Estimates, from a fitted model

Columns: ML-estimated low-frequency dielectric constant; ML-estimated bandgap [eV]; ML-estimated heat of formation [eV/atom]
Yb3ScTe3O12 = 18.3, 3.37, -2.6
Sr4LaFe3O10 = 21.3, 2.31, -2.7
B5.94Sb0.06Se = 7.5, 3.15, -0.29
ZnAlGeO4(OH) = 7.7, 5.31, -2.2
Sn5BBr13 [#14] = 18.2, 3.11, -0.8
Sr3Sc2WO9 = 32.6, 3.64, -3.3
MgTaGaS5 = 16.3, 1.79, -1.2
Ca4YCo3O10 = 15.0, 1.50, -2.5
Yb2MoB2O9 = 12.2, 3.68, -3.0
NaCoS2 = 11.1, 1.03, -0.8
Hf3SnSe8 = 28.3, 0.89, -1.2
Bi0.8Y0.2VO4 = 32.4, 2.65, -2.2
TbTiNbO6 = 28.3, 3.50, -3.4
SrYb2Si3O10 = 9.7, 4.16, -3.5
Fe1.39Sb0.61O4 = 19.4, 1.98, -1.6
K4NiSi2O7 = 6.9, 4.39, -2.5
HTmO2 = 13.4, 5.66, -2.9
Ba1.92Sr0.08HoNbCe0.018O6.04 = 39.8, 3.79, -3.4
K2B7H5O14 = 5.1, 6.74, -2.2
FeBrCl = 5.8, 3.57, -1.0
Sr2YbTaO6 = 26.4, 3.96, -3.5
Ca2NiGe2O7 = 13.1, 4.09, -2.4
K3Zn2I7 = 6.2, 4.11, -1.2
Cs3Nb3B2O12 [#189] = 35.9, 3.67, -2.7